non-crystalline Al$_{19.8}$Si$_{12.1}$Ti$_{4.8}$O$_{63.4}$
functional: ML-DFT-HSE06
remark: a learned potential made the glass
predicted gap with tail states: 4.48 eV

non-crystalline SiAsSe (atomic ratio Si:As:Se = 13:67:20)
functional: ML-DFT-HSE06
remark: a learned potential made the glass
predicted band gap (tail states excluded): 1.87 eV

non-crystalline Ti$_{15.4}$Si$_{13.7}$La$_{5.1}$O$_{65.8}$
functional: ML-DFT-r2SCAN
remark: a learned potential made the glass
predicted gap with tail states: 3.16 eV

non-crystalline AsSeS (atomic ratio As:Se:S = 15:22:63)
functional: ML-DFT-HSE06
remark: a learned potential made the glass
predicted band gap (tail states excluded): 2.72 eV

non-crystalline GaGeSbSe (atomic ratio Ga:Ge:Sb:Se = 9:9:8:74)
functional: ML-r²SCAN+D3
remark: a learned potential made the glass
predicted band gap (tail states excluded): 1.44 eV

non-crystalline Si–Sc–O–N (26.7 at.% Si, 9.4 at.% Sc, 56.9 at.% O and 7 at.% N)
functional: ML-DFT-HSE06
remark: a learned potential made the glass
predicted gap with tail states: 4.78 eV

amorphous Si73Mo27 oxide
functional: ML-DFT-r2SCAN
remark: a learned potential made the glass
predicted gap with tail states: 3.46 eV

amorphous As93La7 oxynitride with 28% N
functional: ML-DFT-r2SCAN
remark: a learned potential made the glass
predicted gap with tail states: 2.47 eV

non-crystalline Al$_{30}$La$_{10}$O$_{60}$
functional: ML-DFT-r2SCAN
remark: a learned potential made the glass
predicted gap with tail states: 4.13 eV

non-crystalline La–Si–Y–O–N (20.1 at.% La, 11.7 at.% Si, 10.1 at.% Y, 36.6 at.% O and 21.5 at.% N)
functional: ML-DFT-HSE06
remark: a learned potential made the glass
predicted gap with tail states: 3.62 eV

non-crystalline GaGeTeSe (atomic ratio Ga:Ge:Te:Se = 7:10:26:57)
functional: ML-DFT-HSE06
remark: a learned potential made the glass
predicted band gap (tail states excluded): 1.71 eV

amorphous As70Ta30 oxynitride with 29% N
functional: ML-DFT-HSE06
remark: a learned potential made the glass
predicted gap with tail states: 3.10 eV

non-crystalline SiAsTe (atomic ratio Si:As:Te = 11:14:75)
functional: ML-DFT-HSE06
remark: a learned potential made the glass
predicted band gap (tail states excluded): 1.36 eV

non-crystalline SiAsSe (atomic ratio Si:As:Se = 7:13:80)
functional: ML-DFT-HSE06
remark: a learned potential made the glass
predicted band gap (tail states excluded): 2.28 eV

non-crystalline GaSbTe (atomic ratio Ga:Sb:Te = 16:9:75)
functional: ML-DFT-HSE06
remark: a learned potential made the glass
predicted band gap (tail states excluded): 1.23 eV

non-crystalline Si$_{25.6}$Al$_{4.4}$Ti$_{4.1}$O$_{65.9}$
functional: ML-DFT-HSE06
remark: a learned potential made the glass
predicted gap with tail states: 4.73 eV

non-crystalline Si–Sc–Ta–O–N (13.7 at.% Si, 12.6 at.% Sc, 10.7 at.% Ta, 42.8 at.% O and 20.2 at.% N)
functional: ML-DFT-HSE06
remark: a learned potential made the glass
predicted gap with tail states: 3.75 eV

amorphous Ti47Sc44La9 oxide
functional: ML-DFT-r2SCAN
remark: a learned potential made the glass
predicted gap with tail states: 3.20 eV

amorphous Sb24Ga7Te64Se5
functional: ML-r²SCAN+D3
remark: a learned potential made the glass
predicted band gap (tail states excluded): 0.95 eV

non-crystalline AsSbS (atomic ratio As:Sb:S = 12:30:58)
functional: ML-DFT-HSE06
remark: a learned potential made the glass
predicted band gap (tail states excluded): 2.34 eV

Te76Si14Sb10 glass
functional: ML-DFT-HSE06
remark: a learned potential made the glass
predicted band gap (tail states excluded): 1.38 eV

non-crystalline Al$_{26.8}$La$_{13.2}$O$_{60}$
functional: ML-DFT-r2SCAN
remark: a learned potential made the glass
predicted gap with tail states: 4.12 eV

amorphous Si52Al36Ti12 oxide
functional: ML-DFT-r2SCAN
remark: a learned potential made the glass
predicted gap with tail states: 3.11 eV

non-crystalline Si$_{16.5}$La$_{13.9}$Y$_{6.2}$O$_{63.3}$
functional: ML-DFT-r2SCAN
remark: a learned potential made the glass
predicted gap with tail states: 4.53 eV